Estimated by a model fitted to DFT

ML-estimated r2SCAN+rVV10 predicts that Pm-3n Nb3Pt(110)/Fm-3m LaSe(100) has a work of separation of 2.27 J/m².